* Ca4Co9Si17 [P1, No. 1]: ML-r²SCAN+U longitudinal speed of sound 7.40 km/s
* Al3BiMn8Ni4Pt4 [P-1, No. 2]: ML-DFT (r2SCAN) longitudinal speed of sound 4.55 km/s
* Sn3Ge [R-3m]: ML-DFT (r2SCAN) longitudinal speed of sound 3.94 km/s
* CaPb2PdPt2 [P-3m1, No. 164]: ML-DFT (r2SCAN) longitudinal speed of sound 3.03 km/s
* MnMo(P2O7)2 [P1]: ML-r²SCAN+U longitudinal speed of sound 5.63 km/s
* CaLa3S4 [Cmmm, No. 65]: ML-DFT (r2SCAN) longitudinal speed of sound 5.25 km/s
* PdRh2Ga6 [Immm]: ML-DFT (r2SCAN) longitudinal speed of sound 4.41 km/s
* Ca8Mg2RuZn5 [P4mm, No. 99]: ML-DFT (r2SCAN) longitudinal speed of sound 4.37 km/s
* CoMnPtV [Pmmm, No. 47]: ML-DFT (r2SCAN) longitudinal speed of sound 5.04 km/s
* BaSr4Ag2Te9 [Cmcm]: ML-DFT (r2SCAN) longitudinal speed of sound 3.28 km/s
* CaCuZn6 [P4/mmm, No. 123]: ML-DFT (r2SCAN) longitudinal speed of sound 3.99 km/s
* La2SrY9 [R-3m, No. 166]: ML-DFT (r2SCAN) longitudinal speed of sound 3.66 km/s